crystal & space group & method & n(E ⊥ c) at 589 nm \\
\hline
Ba2 Ni1 O12 S3 & #166 & ML-r2SCAN+U shifted to the HSE06 gap & 1.7 \\
Ba1 N2 O1 Sr3 & #107 & ML-r2SCAN+rVV10 shifted to the HSE06 gap & 2.7 \\
Na8PbO6 & R-3 & ML-r2SCAN shifted to the HSE06 gap & 1.9 \\
Cd1 F6 Ni2 & #105 & ML-r2SCAN+U shifted to the HSE06 gap & 1.6 \\
Fe1 In1 La3 Se7 & #173 & ML-r2SCAN shifted to the HSE06 gap & 2.7 \\
Ge1 O12 Se3 Tl2 & #166 & ML-r2SCAN shifted to the HSE06 gap & 1.9 \\
La6 Sn1 Te10 & #166 & ML-r2SCAN+rVV10 shifted to the HSE06 gap & 3.8 \\
Ag1 S3 Sb1 & #148 & ML-r2SCAN shifted to the HSE06 gap + SOC & 3.5 \\